Machine-learning estimates, not calculations

When the Br–Ni complex (Br_O–Ni_Ga) in monoclinic Ga2O3 is calculated with ML-predicted HSE06 hybrid DFT, the pair binding energy (> 0 is attractive) for Fermi level at the host's own trapped hole's level is -0.06 eV.

We ran ML-HSE06 hybrid DFT on the Ca–Ga complex (Ca_Zr–Ga_Hf) in ZrHfO4 [Pc] (alloy in an ordered configuration) (remark: shallow levels aren't counted) and found that its (1-/3-) level relative to the valence band maximum is 1.62 eV.

We ran estimated HSE06 hybrid DFT on the Si–Y complex (Si_As–Y_Ga) in cubic GaAs and found that its pair binding energy (> 0 is attractive) for Si_As¹⁻ + Y_Ga⁰ → (Si_As-Y_Ga)¹⁻ is -0.12 eV.

We ran ML-estimated HSE06 hybrid DFT on the Li–Li complex (Li_Zn–Li_i) in zinc-blende ZnSe and found that its pair binding energy (> 0 is attractive) for Li_Zn¹⁻ + Li_i¹⁺ → (Li_Zn-Li_i)⁰ is 0.61 eV.

When the I–Cu complex (I_O–Cu_i) in rutile GeO2 is calculated with surrogate HSE06 hybrid DFT, the pair binding energy (> 0 is attractive) for I_O¹⁺ + Cu_i⁰ → (I_O-Cu_i)¹⁺ is 0.4 eV.

We ran ML-HSE06 hybrid DFT on a vacancy of Ge next to interstitial N in diamond-cubic Ge [Fd-3m] (remark: shallow levels aren't counted) and found that its (1-/2-) level's depth below the conduction band minimum is 0.11 eV.

When Ca on Ga's site next to Re on Ga's site in wurtzite GaN [P63mc] is calculated with surrogate HSE06 hybrid DFT, the pair binding energy (> 0 is attractive) for neutral defects is 2.79 eV.

We ran surrogate HSE06 hybrid DFT on K on Zr's site next to interstitial N in monoclinic ZrO2 [P21/c] and found that its pair binding energy (> 0 is attractive) for K_Zr¹⁻ + N_i²⁺ → (K_Zr-N_i)¹⁺ is 1.54 eV.

We ran ML-estimated r2SCAN meta-GGA on Pt migration by the interstitial mechanism in MgO [Fm-3m] (rock-salt, charge +2) and found that its migration barrier is 1.29 eV.

When N on O's site next to a vacancy of O in monoclinic HfO2 [P21/c] is calculated with surrogate HSE06 hybrid DFT (remark: shallow levels aren't counted), the (1+/0) level relative to the valence band maximum is 4.04 eV.

We ran ML-estimated HSE06 hybrid DFT on the Au–Ge complex (Au_C–Ge_C) in diamond (C) and found that its pair binding energy (> 0 is attractive) for Au_C¹⁺ + Ge_C⁰ → (Au_C-Ge_C)¹⁺ is 1.47 eV.

When Au on Si's site next to Pd on Si's site in diamond cubic Si [Fd-3m] is calculated with estimated HSE06 hybrid DFT, the pair binding energy (> 0 is attractive) for Au_Si¹⁻ + Pd_Si¹⁻ → (Au_Si-Pd_Si)²⁻ is 1.37 eV.

When Cd diffusing interstitially in SiC [F-43m] (3C, net charge 0) is calculated with estimated HSE06 hybrid DFT, the migration barrier is 1.45 eV.

We ran estimated HSE06 hybrid DFT on O on P's site next to interstitial K in zinc-blende InP [F-43m] (remark: shallow levels aren't counted) and found that its (2+/1+) level relative to the valence band maximum is 0.78 eV.

We ran surrogate HSE06 hybrid DFT on the C–Y complex (C_F–Y_Ca) in fluorite CaF2 (remark: shallow levels aren't counted) and found that its (2+/1+) level relative to the valence band maximum is 4.05 eV.

We ran ML-predicted HSE06 hybrid DFT on the W–vacancy complex (W_Si–V_O) in hafnon (HfSiO4) and found that its pair binding energy (> 0 is attractive) for W_Si¹⁺ + V_O⁰ → (W_Si-V_O)¹⁺ is 1.85 eV.

We ran ML-estimated HSE06 hybrid DFT on the Ti–C complex (Ti_Al–C_i) in wurtzite AlN [P63mc] and found that its pair binding energy (> 0 is attractive) for Ti_Al¹⁺ + C_i²⁺ → (Ti_Al-C_i)³⁺ is -0.94 eV.

When the Ga–I complex (Ga_Al–I_O) in α-Al2O3 [R-3c] is calculated with ML-estimated HSE06 hybrid DFT (remark: shallow levels aren't counted), the (1+/1-) level relative to the valence band maximum is 6.59 eV.

We ran ML-estimated HSE06 hybrid DFT on the Fe–O complex (Fe_Y–O_Y) in C-type Y2O3 (remark: shallow levels aren't counted) and found that its (1-/2-) level relative to the valence band maximum is 3.21 eV.

We ran ML-HSE06 hybrid DFT on the Sn–Zn complex (Sn_Si–Zn_Si) in alpha-quartz SiO2 and found that its pair binding energy (> 0 is attractive) for EF = Ev + Eg/2 is 0.08 eV.

We ran ML-HSE06 hybrid DFT on Se on S's site next to interstitial Ni in 2H-WS2 [P63/mmc] (remark: shallow levels aren't counted) and found that its (1+/0) level's depth below the conduction band minimum is 0.89 eV.

When the Ag–Al complex (Ag_Si–Al_Si) in sinoite (Si2N2O) is calculated with estimated HSE06 hybrid DFT, the pair binding energy (> 0 is attractive) for Ag_Si¹⁺ + Al_Si⁰ → (Ag_Si-Al_Si)¹⁺ is 0.6 eV.

When the La–Sn complex (La_W–Sn_W) in 2H-WSe2 is calculated with ML-predicted HSE06 hybrid DFT (remark: shallow levels aren't counted), the (2-/3-) level relative to the valence band maximum is 1.27 eV.

When Ge on Ce's site next to a vacancy of O in ceria (CeO2) is calculated with estimated HSE06 hybrid DFT (remark: shallow levels aren't counted), the (0/1-) level relative to the valence band maximum is 3.17 eV.

We ran ML-HSE06 hybrid DFT on the K–Sb complex (K_Ga–Sb_Ga) in 3C-GaP and found that its pair binding energy (> 0 is attractive) for K_Ga²⁻ + Sb_Ga⁰ → (K_Ga-Sb_Ga)²⁻ is 0.24 eV.

We ran surrogate HSE06 hybrid DFT on Ta diffusing interstitially in TiO2 [P42/mnm] (rutile, net charge +5) and found that its migration barrier is 1.37 eV.

We ran ML-predicted r2SCAN meta-GGA on migration of the Ge_Zn–V_Zn pair in ZnTe [F-43m] (zinc-blende, doubly negative) and found that its migration barrier is 1.6 eV.

When Ni diffusing interstitially in ZnO [P63mc] (wurtzite, net charge 0) is calculated with estimated r2SCAN meta-GGA, the migration barrier is 0.76 eV.

When La on Sc's site next to Lu on Sc's site in cubic Sc2O3 [Ia-3] is calculated with ML-predicted HSE06 hybrid DFT, the pair binding energy (> 0 is attractive) for EF = Ev + Eg/2 is 0.02 eV.

We ran ML-HSE06 hybrid DFT on the Ge–N complex (Ge_Sn–N_O) in cassiterite (SnO2) and found that its pair binding energy (> 0 is attractive) for Ge_Sn⁰ + N_O⁴⁺ → (Ge_Sn-N_O)⁴⁺ is 0.82 eV.